Estimates for ideal, clean interfaces

Within ML-r2SCAN+rVV10, B-type pentoxide-type Nb₂O₅(100) covered by Ca(111) (remark: this method failed a lab check: a work of adhesion's change between two substrates) is found to have a separation work of 2.3 J/m2. Within ML-r2SCAN+rVV10, the Co(10-10) [P6₃/mmc]/BaSe(100) [Fm-3m] interface (remark: this method failed a lab check: work of separation) is found to have an ideal work of separation (W_sep) of 0.9 J/m2. the Co₂MnSi(211) [Fm-3m]/VIr₃(100) [Pm-3m] interface was studied in ML-r2SCAN+rVV10, where its ideal work of separation (W_sep) equals 5.1 J/m2. the Pt₂Ge₃(100) [Pnma]/PtGe(001) [Pnma] interface was studied in ML-r2SCAN+rVV10, where its ideal work of separation (W_sep) equals 2.3 J/m2. the LaPb₃(100) [Pm-3m]/Mg(10-11) [P6₃/mmc] interface was studied in ML-r2SCAN+rVV10, where its ideal work of separation (W_sep) equals 1.2 J/m2. Pm-3m YMg(111) on Fd-3m TiW(111) [bcc (111)] was studied in ML-r2SCAN+rVV10, where its ideal work of separation (W_sep) equals 3.1 J/m2. P63mc InN(11-20) on P21/c NdSe2(100) was studied in ML-r2SCAN+rVV10, where its ideal work of separation (W_sep) equals 1.4 J/m2. the ZnSe(100) [F-43m]/NbFeSb(100) [F-43m] interface was studied in ML-r2SCAN+rVV10, where its ideal work of separation (W_sep) equals 1.8 J/m2. the Pd₂B(010) [Pnnm]/BP(110) [F-43m] interface was studied in ML-r2SCAN+rVV10 (remark: this method failed a lab check: work of separation), where its ideal work of separation (W_sep) equals 2.5 J/m2. the Tl(10-11) [P6₃/mmc]/Ta₅B₆(010) [Cmmm] interface was studied in ML-r2SCAN+rVV10, where its ideal work of separation (W_sep) equals 1.8 J/m2. the PtO₂(100) [Pnnm]/AcCl₃(10-10) [P6₃/m] interface was studied in ML-r2SCAN+rVV10, where its ideal work of separation (W_sep) equals 1.2 J/m2. Within ML-r2SCAN+rVV10, the Hf₂S(10-12) [P6₃/mmc]/Nb₃B₄(001) [Immm] interface is found to have an ideal work of separation (W_sep) of 4.4 J/m2.